Estimated by a model fitted to DFT

pyrochlore Bi₂Ru₂O₇ (111) deposited on cubic CoSi₂ (111) by ML-estimated r2SCAN+rVV10 => work of separation 3.12 J/m²
fcc Au (100) deposited on rhombohedral Ba₂BiSbO₆ (101̄4) by ML-estimated r2SCAN+rVV10 (remark: this method failed a lab check: work of separation) => work of separation 0.85 J/m²
antiperovskite Ti₃AlC (110) deposited on hexagonal Co (101̄0) by ML-estimated r2SCAN+rVV10 => work of separation 5.31 J/m²
I41md TaAs(001) on P-3m1 Co2AlSi2(0001) by ML-estimated r2SCAN+rVV10 => work of separation 4.75 J/m²
tetragonal Pd₄Se (100) deposited on monoclinic Ga₂O₃ (100) by ML-estimated r2SCAN+rVV10 (remark: this method failed a lab check: work of separation) => work of separation 1.13 J/m²
tetragonal Nb₅Se₄ (110) deposited on tetragonal PdHg (110) by ML-estimated r2SCAN+rVV10 => work of separation 1.17 J/m²
Pmc21 AlInN2(100) [wurtzite (11-20)] on Fm-3m K2SiF6(110) by ML-estimated r2SCAN+rVV10 => work of separation 0.5 J/m²
hexagonal AlN (0001)A deposited on rhombohedral MoS₂ (0001) by ML-estimated r2SCAN+rVV10 => work of separation 0.63 J/m²